Al2MoY3 [P-3m1] | ML-DFT-r2SCAN | plasma frequency 2.70 eV
InBi [F-43m], (310) surface | ML-DFT-r2SCAN | surface energy 0.40 J/m²
Na2SrSe2O6 [R-3m] | ML-DFT-HSE06 | estimated band gap 5.76 eV
C12H9F3V2Si [P-1] | ML-r²SCAN+rVV10 | mean electron effective mass 9.7 electron masses